# Estimates from a network trained on simulations for known or invented materials (not calculations)

ML-r2SCAN predicts that amorphous Co55B33P12 (remark: a learned potential made the glass) has a formation energy relative to the pure elements of -0.11 eV per atom. ML-HSE06 predicts that Sr8CrRh3O16 (No. 121) has a predicted bandgap of 0.00 eV. ML-r²SCAN with HSE06's shift predicts that amorphous W51Al49 oxide (remark: a learned potential made the glass; this method failed a lab check) has a predicted Tauc band gap of 4.30 eV. ML-r²SCAN+rVV10 with HSE06 band edges predicts that the Ta2Se–ML WS2 interface (remark: this method failed a lab check) has an electron Schottky barrier of 0.25 eV. an ML model of a dielectric-dependent hybrid with spin–orbit coupling predicts that the interface of BaHfxTi1−xO3 (x = 0.75) with BaTiO3 on YInO3(001) (remark: this method failed a lab check) has a CBM of BaTiO3 relative to BaHf0.75Ti0.25O3 of -0.80 eV. ML-r²SCAN+rVV10 with HSE06 band edges gives WC(10-10) (P-6m2)/In2S3(001) (I41/amd) (remark: this method failed a lab check) an electron Schottky barrier of 0.14 eV. ML-r²SCAN with HSE06 band edges gives Cl substituting for S (ClS) in SnS2 (No. 14) (remark: further charges may be stable) a (-/0) defect level above the top of the valence band of 2.09 eV. ML-r2SCAN predicts that Mn9Ga7 (No. 99) has an unscreened plasma frequency of 2.77 eV. ML-r²SCAN with HSE06 band edges predicts that Cl substituting for O (ClO) in Mn6Si2GeO15 (No. 12) (optimal growth conditions for forming the defect) (remark: further charges may be stable) has a ΔHf (EF = E_VBM + Eg/2) of 1.68 eV. ML-r2SCAN gives Mn2IrPtAlSi (No. 115) a G-modulus of 67 GPa. ML-r²SCAN+rVV10 predicts that ZrH2(101) (I4/mmm)/AgAlS2(101) (I-42d) (remark: this method failed a lab check) has an interface separation energy of 1.27 J m⁻². ML-r²SCAN+rVV10 with HSE06 band edges gives N substituting for S (NS) in Ba2P2S6 (No. 14) (remark: further charges may be stable) a (-/0) defect level above the top of the valence band of 1.33 eV.